Estimated by a model fitted to DFT

2H-Se2W (P6_3/mmc), O–Zr defect pair (O_Se–Zr_W)
functional: surrogate hybrid DFT (HSE06)
binding energy (positive if they attract) (O_Se(0) + Zr_W(0) → O_Se–Zr_W(0)): 0.62 eV

m-O2Zr, Nb–Co defect pair (Nb_Zr–Co_i)
functional: ML-predicted hybrid DFT (HSE06)
binding energy (positive if they attract) (Nb_Zr(+1) + Co_i(+1) → Nb_Zr–Co_i(+2)): -0.03 eV

HfO2 (Pca21), Mg on Hf's site next to interstitial O
functional: surrogate hybrid DFT (HSE06)
binding energy (positive if they attract) (Mg_Hf(0) + O_i(+1) → Mg_Hf–O_i(+1)): 1.76 eV

tungstenite (S2W) (P6_3/mmc), Cu–Se defect pair (Cu_W–Se_S)
functional: ML-hybrid DFT (HSE06)
binding energy (positive if they attract) (Fermi level at mid-gap): 0.15 eV

wurtzite GaN, N–O defect pair (N_i–O_i)
functional: surrogate hybrid DFT (HSE06)
binding energy (positive if they attract) (N_i(+1) + O_i(0) → N_i–O_i(+1)): 1.32 eV

alpha-Al2O3, vacancy–Cr defect pair (V_Al–Cr_i)
functional: ML-estimated hybrid DFT (HSE06)
binding energy (positive if they attract) (v_Al(-2) + Cr_i(+3) → v_Al–Cr_i(+1)): 4.9 eV

diamond cubic Si, O–O defect pair (O_i–O_i)
functional: ML-predicted hybrid DFT (HSE06)
binding energy (positive if they attract) (Fermi level at the conduction band's bottom): 0.64 eV

h-BN (P6_3/mmc), Be–Cu defect pair (Be_i–Cu_i)
functional: surrogate hybrid DFT (HSE06)
binding energy (positive if they attract) (Be_i(0) + Cu_i(+1) → Be_i–Cu_i(+1)): 1.71 eV

zinc-blende AsGa (F-43m), F–Mo defect pair (F_As–Mo_Ga)
functional: estimated hybrid DFT (HSE06)
binding energy (positive if they attract) (Fermi level at mid-gap): 0.99 eV

zinc-blende CdTe (F-43m), Ag on Cd's site next to interstitial vanadium (V, which isn't a vacancy)
functional: estimated hybrid DFT (HSE06)
binding energy (positive if they attract) (Ag_Cd(-1) + vanadium_i(+2) → Ag_Cd–vanadium_i(+1)): 0.77 eV

wurtzite OZn (P6_3mc), N–Cu defect pair (N_O–Cu_i)
functional: estimated hybrid DFT (HSE06)
binding energy (positive if they attract) (Fermi level at the conduction band's bottom): 0.97 eV

hexagonal La2O3 (P-3m1), Sr on La's site next to interstitial Cu
functional: ML-estimated hybrid DFT (HSE06)
binding energy (positive if they attract) (between neutral defects): 4.55 eV

β-Ga2O3 (C2/m), Mg on Ga's site next to interstitial Cr
functional: ML-estimated hybrid DFT (HSE06)
binding energy (positive if they attract) (Mg_Ga(-1) + Cr_i(+2) → Mg_Ga–Cr_i(+1)): 1.17 eV

tetragonal O3SrTi, F–Fe defect pair (F_O–Fe_Ti)
functional: ML-estimated hybrid DFT (HSE06)
binding energy (positive if they attract) (between neutral defects): 2.59 eV

MgO (Fm-3m), N–Sr defect pair (N_O–Sr_Mg)
functional: ML-hybrid DFT (HSE06)
binding energy (positive if they attract) (N_O(0) + Sr_Mg(0) → N_O–Sr_Mg(0)): 0.17 eV

ordered Hf0.5Zr0.5O2 (Pc), Li–O defect pair (Li_i–O_i), ordered alloy
functional: ML-predicted hybrid DFT (HSE06)
binding energy (positive if they attract) (Fermi level at mid-gap): 0.71 eV